Properties predicted by machine learning for materials that may not exist (not calculations):

[ML-r²SCAN+rVV10] In3Ag3Sn2Te6S4(110) slab (space group I-42d), from the bulk band edges: ionization energy = 5.53 eV
[ML-r²SCAN+rVV10] Mg4Te3Se (space group Pmn21), (010) surface, from the bulk band edges: ionization energy = 6.26 eV
[ML-r²SCAN] SnZr2O6(110) slab (space group C2/c), from the bulk band edges: ionization energy = 7.18 eV
[ML-HSE06] SrGeN2 (space group C2/c), (001) surface, from the bulk band edges: ionization energy = 5.00 eV
[ML-r²SCAN+U+rVV10] Mg2VBr6(0001) slab (space group P-31m), from the bulk band edges: ionization energy = 6.43 eV
[ML-r²SCAN+rVV10] C4H14CaCl4N2(010) slab (space group P21/c), from the bulk band edges: ionization energy = 7.19 eV
[ML-HSE06] ordered Mg0.5Cd0.5S(112) slab (space group I-42d), from the bulk band edges: ionization energy = 7.05 eV
[ML-HSE06] MnFeBi2F15(111) slab (space group P1), from the bulk band edges: ionization energy = 9.77 eV
[ML-HSE06] CdSeO3(100) slab (space group P21/c), from the bulk band edges: ionization energy = 7.54 eV
[ML-r²SCAN] MgTiO3 (space group R-3), (0001) surface, from the bulk band edges: ionization energy = 5.96 eV
[ML-r²SCAN+rVV10] FrLiZnSe2(111) slab (space group I-4m2), from the bulk band edges: ionization energy = 4.50 eV
[ML-HSE06] SiAs (space group P1), (010) surface, from the bulk band edges: ionization energy = 5.44 eV
[ML-r²SCAN] ZnSn2F6 (space group P21/c), (001) surface, from the bulk band edges: ionization energy = 6.70 eV
[ML-HSE06] ZnReF6 (space group R-3), (0001) surface, from the bulk band edges: ionization energy = 8.98 eV
[ML-HSE06] GdAl4P5(010) slab (space group Imm2), from the bulk band edges: ionization energy = 5.62 eV
[ML-HSE06] Ba2CuAgAs2(11-24) slab (space group P-6m2), from the bulk band edges: ionization energy = 2.96 eV
[ML-r²SCAN+rVV10] TlCuS (space group P4/nmm), (111) surface, from the bulk band edges: ionization energy = 4.03 eV
[ML-r²SCAN+U] FeV5O12(10-1) slab (space group P1), from the bulk band edges: ionization energy = 6.10 eV
[ML-r²SCAN+U] RuSrO3 (space group Pnma), (001) surface, from the bulk band edges: ionization energy = 4.90 eV
[ML-HSE06] BaZr3Ti6Zn8N18 (space group P-1), (010) surface, from the bulk band edges: ionization energy = 4.71 eV
[ML-r²SCAN] GdY2TaNb2O12(11-23) slab (space group R3m), from the bulk band edges: ionization energy = 7.15 eV
[ML-r²SCAN] B2O3 (space group R-3c), (10-11) surface, from the bulk band edges: ionization energy = 9.05 eV
[ML-HSE06] ScRuNOF6 (space group Aea2), (010) surface, from the bulk band edges: ionization energy = 8.92 eV
[ML-r²SCAN] RbReO(PO4) (space group C2/c), (110)-oriented surface, from the bulk band edges: ionization energy = 4.24 eV
[ML-HSE06] Ba2B2O5 (space group P212121), (001) surface, from the bulk band edges: ionization energy = 5.58 eV
[ML-HSE06] Cs10Si4Te3(110) slab (space group P1), from the bulk band edges: ionization energy = 2.53 eV
[ML-r²SCAN] SrMg2F6(0001) slab (space group P-31m), from the bulk band edges: ionization energy = 7.50 eV
[ML-r²SCAN] Li3Ga2(PO4)3(010) slab (space group C2/c), from the bulk band edges: ionization energy = 7.85 eV
[ML-r²SCAN] ScNiBi(110) slab (space group F-43m), from the bulk band edges: ionization energy = 3.80 eV
[ML-r²SCAN] TbP5(10-1) slab (space group P21/m), from the bulk band edges (remark: 4f levels left out): ionization energy = 5.30 eV
[ML-r²SCAN] BiNi2VO6 (space group Cmcm), (010) surface, from the bulk band edges: ionization energy = 6.50 eV
[ML-r²SCAN+rVV10] Ba3AlAs3(010) slab (space group Cmce), from the bulk band edges: ionization energy = 2.87 eV